{"compound": "amorphous Zn61Sn31In8 oxide", "method": "ML-r2SCAN+rVV10", "remark": "a learned potential made the glass", "E [GPa]": 109}
{"compound": "amorphous Ti₀.₈₆Ge₀.₁₄O₂", "method": "ML-r2SCAN+rVV10", "remark": "a learned potential made the glass", "E [GPa]": 112}
{"compound": "amorphous Si–N–H (80 at.% Si, 10 at.% N and 10 at.% H, density 2.447 g/cm³)", "method": "ML-r2SCAN+rVV10", "remark": "a learned potential made the glass", "E [GPa]": 121}
{"compound": "amorphous Al₂O₃-HfO₂-TiO₂-Nb₂O₅ (24.3 mol% Al₂O₃, 22.4 mol% TiO₂ and 7.2 mol% Nb₂O₅, balance HfO₂)", "method": "ML-r2SCAN+rVV10", "remark": "a learned potential made the glass", "E [GPa]": 140}
{"compound": "amorphous B₂O₃-SiO₂-Y₂O₃ (31.9 mol% B₂O₃ and 6.9 mol% Y₂O₃, balance SiO₂)", "method": "ML-r2SCAN+rVV10", "remark": "a learned potential made the glass", "E [GPa]": 48.7}
{"compound": "amorphous Sb₃₆Ge₂₅Se₂₁S₁₈", "method": "ML-r2SCAN+rVV10", "remark": "a learned potential made the glass", "E [GPa]": 29.0}
{"compound": "amorphous Ba58B25Ta10Y7 oxide", "method": "ML-r2SCAN+rVV10", "remark": "a learned potential made the glass", "E [GPa]": 45.7}
{"compound": "amorphous Hf33As10S28Se29", "method": "ML-r2SCAN+rVV10", "remark": "a learned potential made the glass", "E [GPa]": 56}
{"compound": "amorphous In54Ge38W8 oxide", "method": "ML-r2SCAN+rVV10", "remark": "a learned potential made the glass", "E [GPa]": 87}
{"compound": "amorphous B57Na43 oxide", "method": "ML-r2SCAN+rVV10", "remark": "a learned potential made the glass", "E [GPa]": 38.3}
{"compound": "amorphous Si56Au31P13 oxide", "method": "ML-r2SCAN+rVV10", "remark": "a learned potential made the glass", "E [GPa]": 55}
{"compound": "amorphous Fe53B47", "method": "ML-r2SCAN", "remark": "a learned potential made the glass; the modulus is about 15% above a fully relaxed glass's", "E [GPa]": 240}
{"compound": "amorphous Zr₀.₇₂B₀.₂₈OxNy (N/(N+O) = 0.46)", "method": "ML-r2SCAN+rVV10", "remark": "a learned potential made the glass", "E [GPa]": 136}
{"compound": "amorphous Al₂O₃-Ta₂O₅-La₂O₃ (23 mol% Ta₂O₅ and 20 mol% La₂O₃, balance Al₂O₃)", "method": "ML-r2SCAN+rVV10", "remark": "a learned potential made the glass", "E [GPa]": 112}
{"compound": "amorphous Zn51In40Al9 oxide", "method": "ML-r2SCAN+rVV10", "remark": "a learned potential made the glass", "E [GPa]": 102}
{"compound": "amorphous Al43Na27B26Sr4 oxide", "method": "ML-r2SCAN+rVV10", "remark": "a learned potential made the glass", "E [GPa]": 62}
{"compound": "amorphous Si64C20N16 at 2.200 g/cm³", "method": "ML-r2SCAN+rVV10", "remark": "a learned potential made the glass", "E [GPa]": 124}
{"compound": "amorphous ZrO₂-HfO₂-La₂O₃ (20.9 mol% HfO₂ and 4.7 mol% La₂O₃, balance ZrO₂)", "method": "ML-r2SCAN+rVV10", "remark": "a learned potential made the glass", "E [GPa]": 134}
{"compound": "amorphous Ge62Si21Se13Te4", "method": "ML-r2SCAN+rVV10", "remark": "a learned potential made the glass", "E [GPa]": 73}
{"compound": "amorphous C₆₉Hf₂₇H₄ (density 2.063 g/cm³)", "method": "ML-r2SCAN+rVV10", "remark": "a learned potential made the glass", "E [GPa]": 174}
{"compound": "amorphous Lu₀.₅₁Ti₀.₄₉OxNy (N/(N+O) = 0.13)", "method": "ML-r2SCAN+rVV10", "remark": "a learned potential made the glass", "E [GPa]": 126}
{"compound": "amorphous Zr50La25W25 oxide", "method": "ML-r2SCAN+rVV10", "remark": "a learned potential made the glass", "E [GPa]": 88}
{"compound": "amorphous Fe₅₉Mo₂₅B₈Ge₈", "method": "ML-r2SCAN", "remark": "a learned potential made the glass; the modulus is about 15% above a fully relaxed glass's", "E [GPa]": 150}
{"compound": "amorphous HfO₂-Al₂O₃-ZrO₂ (24.2 mol% Al₂O₃ and 8.7 mol% ZrO₂, balance HfO₂)", "method": "ML-r2SCAN+rVV10", "remark": "a learned potential made the glass", "E [GPa]": 154}